Formula, Symmetry, Case, Functional, Remark, Result
YScSe3, C2/m, Co on Sc's site, ML-DFT-HSE06, further charges may be stable, acceptor ionization energy (0/-) 0.18 eV
amorphous Al61Ge23Zr16 oxide, -, -, ML-r2SCAN+rVV10, a learned potential made the glass, elastic modulus (E) 133 GPa
Al0.6875In0.3125N/Ga0.9375Al0.0625N on a (10−10) Al0.25Ga0.75N substrate, -, -, ML-HSE06 + spin-orbit coupling, this method failed a lab check, CBM of Al0.0625Ga0.9375N relative to In0.3125Al0.6875N 0.30 eV
In0.3125Al0.6875As0.0625P0.9375/GaP0.875As0.125 on a (110) InAs substrate, -, -, ML-HSE06 + spin-orbit coupling, this method failed a lab check, CBM of GaAs0.125P0.875 relative to In0.3125Al0.6875As0.0625P0.9375 -0.40 eV